Formula & Space group & Method & Interband imaginary permittivity ε″ at 0.5 eV \\
\hline
tetragonal Ca$_5$Zn$_4$Al & P4/mmm & ML-r2SCAN & 40.7 \\
monoclinic Sr$_2$Rh$_2$Sn$_3$ & C2/m & ML-r2SCAN & 38.7 \\
cubic EuTi & Pm$\bar{3}$m & ML-r2SCAN & 44.5 \\
tetragonal Ca$_2$Ni$_3$Ga$_4$Sn & P$\bar{4}$m2 & ML-r2SCAN & 82 \\
tetragonal Ca$_5$Pd$_2$Zn & I4/mcm & ML-r2SCAN & 74 \\
tetragonal ZrAuCoPd & P4mm & ML-r2SCAN & 37.8 \\
ErMgPdGa & Amm2 & ML-r2SCAN & 68 \\
monoclinic Y$_4$GeSbTe$_2$ & P2/m & ML-r2SCAN+rVV10 & 0.56 \\
hexagonal Ti$_3$Ir$_2$Ge$_3$ & P$\bar{6}$2m & ML-r2SCAN & 51 \\
tetragonal Cu$_5$Sn$_2$In & I4/mmm & ML-r2SCAN & 66 \\
GeMo2 & P-3m1 & ML-r2SCAN & 44.0 \\
monoclinic Sc$_6$Ge$_2$SbS$_3$ & C2/m & ML-r2SCAN & 6.4 \\
orthorhombic Ag$_3$Cu$_2$Ga & Cmmm & ML-r2SCAN & 73 \\
YPt5Zn2 & P21/m & ML-r2SCAN & 62 \\
hexagonal CaEu$_3$Sc$_3$ & P6$_3$/mmc & ML-r2SCAN & 56 \\
monoclinic ScNbB$_3$ & P2$_1$/m & ML-r2SCAN & 40.9 \\
orthorhombic SrMg$_2$Sc$_2$Fe$_4$Pd$_4$ & Pmma & ML-r2SCAN & 75 \\
orthorhombic Hf$_2$Ta$_5$Al & Pbam & ML-r2SCAN & 110 \\
SrZrZn & P4/nmm & ML-r2SCAN & 35.1 \\
Pr24Cr2As21Se4N7 & F-43m & ML-r2SCAN & 7.2 \\
hexagonal Gd$_2$Ni$_{12}$P$_7$ & P$\bar{6}$ & ML-r2SCAN & 82 \\
LaAg4Si2 & Cmmm & ML-r2SCAN & 38.4 \\
monoclinic CuIrGa$_4$ & P2/m & ML-r2SCAN+rVV10 & 59 \\
CeGa2Si2 & I4/mmm & ML-r2SCAN & 69 \\